Surrogate-model predictions

P4/mmm FePt(101) on Fm-3m InTe(100); ML-estimated r²SCAN+rVV10; work of separation 1.41 J/m²
I4/mmm In(001) on P-6m2 LiPd(10-10); ML-estimated r²SCAN+rVV10; work of separation 2.59 J/m²
MgWO$_4$ (010) with a Cr$_2$AlC (0001) overlayer; ML-estimated r²SCAN+rVV10 (remark: this method failed a lab check: work of separation); work of separation 1.48 J/m²
P-31m Ta2N(0001) on Fm-3m Yb(100); ML-estimated r²SCAN+rVV10; work of separation 2.78 J/m²